Surrogate-model predictions (not first-principles results).

We ran ML-r2SCAN+rVV10 with HSE06 band edges on P42/nmc Zn3P2(100) on F-43m BeSe(110) and found that its ΔEc (Zn3P2 relative to BeSe) is -0.83 eV.

When Pm-3m ErMg(111) on Fm-3m Cu(100), fit 4 is calculated with ML-r2SCAN+rVV10, the shortest interatomic distance across the interface is 2.55 Å.

When amorphous As36Ga61S3 is calculated with ML-r2SCAN+rVV10 (remark: a learned potential made the glass), the mean bond length is 2.490 Å.

When Ca2Ni4PdSn3 [#115] is calculated with ML-r2SCAN meta-GGA, the DOS at EF is 0.652 per eV per atom.